{"compound": "NaZn2RhH8", "space_group": "R3m, rhombohedral", "method": "ML-r2SCAN shifted to the HSE06 gap", "coefficient of direct absorption for 589 nm light [per μm]": 0.0}
{"compound": "Na3AsSe9S6O4", "space_group": "Pm, monoclinic", "method": "ML-r2SCAN+rVV10 shifted to the HSE06 gap", "coefficient of direct absorption for 589 nm light [per μm]": 0.0}
{"compound": "Ca4P2S", "space_group": "I4/mmm, tetragonal", "method": "ML-r2SCAN+rVV10 shifted to the HSE06 gap", "coefficient of direct absorption for 589 nm light [per μm]": 0.2}
{"compound": "ZnSc2Se2S2", "space_group": "P1, triclinic", "method": "ML-r2SCAN+rVV10 shifted to the HSE06 gap", "coefficient of direct absorption for 589 nm light [per μm]": 0.1}
{"compound": "TlAsS", "space_group": "Pnma, orthorhombic", "method": "ML-r2SCAN shifted to the HSE06 gap", "coefficient of direct absorption for 589 nm light [per μm]": 14.3}
{"compound": "C20H17IO8Se2", "space_group": "P1, triclinic", "method": "ML-r2SCAN+rVV10 shifted to the HSE06 gap", "coefficient of direct absorption for 589 nm light [per μm]": 0.0}
{"compound": "HgAs2Se4", "space_group": "P-1, triclinic", "method": "ML-r2SCAN+rVV10 shifted to the HSE06 gap", "coefficient of direct absorption for 589 nm light [per μm]": 7.1}
{"compound": "CaEu(PbN2)Cl2", "space_group": "Cm", "method": "ML-r2SCAN shifted to the HSE06 gap", "coefficient of direct absorption for 589 nm light [per μm]": 10.4}
{"compound": "Cs3HTe", "space_group": "Pm-3m, cubic", "method": "ML-r2SCAN+rVV10 shifted to the HSE06 gap", "coefficient of direct absorption for 589 nm light [per μm]": 0.0}
{"compound": "C3H3Se3I2Br", "space_group": "P2_1/m, monoclinic", "method": "ML-r2SCAN+rVV10 shifted to the HSE06 gap", "coefficient of direct absorption for 589 nm light [per μm]": 0.1}
{"compound": "Cs5U2O4F9", "space_group": "C2/c", "method": "ML-r2SCAN shifted to the HSE06 gap + spin-orbit coupling", "coefficient of direct absorption for 589 nm light [per μm]": 0.0}
{"compound": "As6W4S2O33", "space_group": "P-1, triclinic", "method": "ML-r2SCAN shifted to the HSE06 gap", "coefficient of direct absorption for 589 nm light [per μm]": 0.0}
{"compound": "Na2GdF5", "space_group": "Pnma", "method": "ML-r2SCAN shifted to the HSE06 gap", "coefficient of direct absorption for 589 nm light [per μm]": 0.0}
{"compound": "RbCoUS3", "space_group": "Cmcm, orthorhombic", "method": "ML-r2SCAN+rVV10 shifted to the HSE06 gap", "coefficient of direct absorption for 589 nm light [per μm]": 19.8}
{"compound": "Sr6YMn4F23", "space_group": "P1", "method": "ML-r2SCAN+U shifted to the HSE06 gap", "coefficient of direct absorption for 589 nm light [per μm]": 0.0}
{"compound": "ZnNi3(P2O7)2", "space_group": "P21/c", "method": "ML-r2SCAN+U shifted to the HSE06 gap", "coefficient of direct absorption for 589 nm light [per μm]": 0.0}
{"compound": "BaSr2Sc6Mn6O24", "space_group": "R-3, rhombohedral", "method": "ML-r2SCAN+U shifted to the HSE06 gap", "coefficient of direct absorption for 589 nm light [per μm]": 0.0}
{"compound": "Rb2YBiTe4", "space_group": "P2/m, monoclinic", "method": "ML-r2SCAN+rVV10 shifted to the HSE06 gap", "coefficient of direct absorption for 589 nm light [per μm]": 0.1}
{"compound": "Zn3MgFe2(CO3)6", "space_group": "P-1, triclinic", "method": "ML-r2SCAN+U shifted to the HSE06 gap", "coefficient of direct absorption for 589 nm light [per μm]": 0.0}
{"compound": "Sr3Ga(CN)3", "space_group": "P6_3/m, hexagonal", "method": "ML-r2SCAN shifted to the HSE06 gap", "coefficient of direct absorption for 589 nm light [per μm]": 1.0}
{"compound": "C28H26N4NiS4", "space_group": "P-1, triclinic", "method": "ML-r2SCAN+rVV10 shifted to the HSE06 gap", "coefficient of direct absorption for 589 nm light [per μm]": 0.0}
{"compound": "RbBi3S5", "space_group": "Pnma, orthorhombic", "method": "ML-r2SCAN+rVV10 shifted to the HSE06 gap", "coefficient of direct absorption for 589 nm light [per μm]": 0.2}
{"compound": "Sr2InNbO6", "space_group": "P21/c", "method": "ML-r2SCAN shifted to the HSE06 gap", "coefficient of direct absorption for 589 nm light [per μm]": 0.0}
{"compound": "Ba(NH3)2(BH4)2", "space_group": "Pbcn", "method": "ML-r2SCAN+rVV10 shifted to the HSE06 gap", "coefficient of direct absorption for 589 nm light [per μm]": 0.0}